- rhombohedral Ag3TeS3Br in R3m, rhombohedral: ML-r²SCAN+rVV10 hole mass 1.1 m_e
- tetragonal BaMg2Pa2MnBi2Se12 in I4mm, tetragonal: ML-r²SCAN+rVV10 hole mass 1.5 m_e
- orthorhombic Ba3Cu2O5 in Immm, orthorhombic: ML-DFT-r2SCAN hole mass 1.0 m_e
- tetragonal Fr3Mn2Br7 in I4/mmm, tetragonal: ML-r²SCAN+U+rVV10 hole mass 4 m_e
- triclinic Rb6TcB6Rh2O18 in P-1, triclinic: ML-r²SCAN+U hole mass 12 m_e
- monoclinic Tl2ScAcSe4 in P2/m, monoclinic: ML-r²SCAN+rVV10 hole mass 0.31 m_e
- Ti2Mn3OsO9F3 in P212121: ML-r²SCAN+U hole mass 7 m_e
- cubic Fr4YLuAg2F12 in Fm-3m, cubic: ML-DFT-r2SCAN hole mass 4 m_e
- triclinic Cu2TiO4 in P-1, triclinic: ML-DFT-r2SCAN hole mass 4 m_e
- monoclinic Li4O(O2) in C2/m, monoclinic: ML-DFT-r2SCAN hole mass 2.7 m_e
- hexagonal LaMg3InAs4 in P63mc, hexagonal: ML-r²SCAN+rVV10 hole mass 0.6 m_e
- monoclinic ZnAu2F8 in P21/c, monoclinic: ML-r²SCAN+U hole mass 5 m_e